README: all listed values are machine-learned estimates of what the stated method would give and should not be cited as calculations or measurements. Some random noise has been added.

With exchange and correlation described by ML-predicted r2SCAN+rVV10, the relaxed adhesion energy (work per area to split the interface, minimized over which surface keeps the impurity) for the Sn(100)-on-C-ended tungsten carbide-type WC(0001) interface carrying H at 0.80 monolayer coverage (remark: this method has passed no lab check, and failed one on pairs that react) is 0.7 J/m².
The ML-predicted r2SCAN prediction for the interfacial work of separation (both surfaces relaxed, impurity retained by the one that binds it more strongly) of Cd(0001)/CoSi(110) (FeSi structure) with a sheet density of 4.9e14 H atoms per cm² between film and substrate (remark: not checked against measurements) is 0.8 J/m².
When the Cu(111)/B-ended NbB2(0001) (aluminium diboride structure) junction incorporating O impurities at 9.3e14 cm⁻² (remark: not checked against measurements) is treated with ML-predicted r2SCAN, the interfacial work of separation (both surfaces relaxed, impurity retained by the one that binds it more strongly) is 0.67 J/m².
The ML-predicted r2SCAN+rVV10 number for the relaxed separation work (lower of the values for leaving the impurity on the film or on the substrate) of a film of Sr(001) on YSi(010) (CrB structure) with 7.1 atoms/nm² of Cl at the interface (remark: this method has passed no lab check, and failed one on pairs that react) is 0.7 J/m².
Note that the ML-predicted r2SCAN interfacial work of separation (both surfaces relaxed, impurity retained by the one that binds it more strongly) for the interface between Pd(111) and rutile-type SnO2(110) containing an amount of Cl equivalent to 1/2 ML (remark: not checked against measurements) is about 0.1 J/m2.
Using ML-predicted r2SCAN, we find that the work of separation (relaxed separated slabs minus the joined interface, per unit area, with the impurity on its preferred side) for an interface holding 13.2 atoms of C per square nanometre between Mg(0001) and rock salt-type ZrC(001) (remark: not checked against measurements) is 1.0 J/m2.
For reference, the ML-predicted r2SCAN+rVV10 work of adhesion (energy per area to part the interface into relaxed surfaces, leaving the impurity where the energy is lower) for the Sc(0001)/B-ended aluminium diboride-type ZrB2(0001) interface after the addition of 4.9 atoms/nm² of O (remark: this method has passed no lab check, and failed one on pairs that react) is about 7.31 J/m2.
The value we adopt for the ML-predicted r2SCAN+rVV10 work of adhesion (energy per area to part the interface into relaxed surfaces, leaving the impurity where the energy is lower) of a layer of Au(111) on a substrate of CeO2(110) (fluorite structure) with a sheet density of 7.2e14 H atoms per cm² sandwiched between them (remark: this method failed a lab check: a work of adhesion's change between two substrates) is 0.91 J/m².
System: a film of Nb(110) on zircon-type HfSiO4(101) with 1.3e15 atoms/cm² of B at the interface (remark: not checked against measurements); functional: ML-predicted r2SCAN; relaxed separation work: 0.94 J/m².
ML-predicted r2SCAN+rVV10 relaxed interfacial work of separation for an interface holding B at 7.4 atoms per nm² between La(001) and B-ended TiB2(0001) (aluminium diboride structure) (remark: this method has passed no lab check, and failed one on pairs that react): about 3.7 J/m2.
The relaxed separation work (lower of the values for leaving the impurity on the film or on the substrate) for the Ag(001)/tugarinovite-type MoO2(100) boundary decorated with C at 9.1 atoms per nm² (remark: not checked against measurements), according to ML-predicted r2SCAN, is 0.5 J/m2.
